Estimates, from a fitted model

# ML-estimated thermal conductivity k [W/(m K)]; ML-estimated tensile modulus [GPa]; ML-estimated modulus of compression [GPa]; ML-estimated melting point T_m [K]
YScBr6: 1.03 24.7 15.3 1028
trigonal As2BaBe2 [P-3m1]: 4.93 106 62 1793
ClSbSr: 11.7 52 41.8 1191
Fe3In2S2: 1.87 86 66 999
cubic KCl0.9Br0.1 [Fm-3m]: 3.62 22.6 17.9 994
Tm3Bi3Sn2Pt17: 10.8 146 170 1656
AgAsDyK2Sb: 0.98 44.9 30.7 1182
MgPr2Si2: 8.1 120 70 1734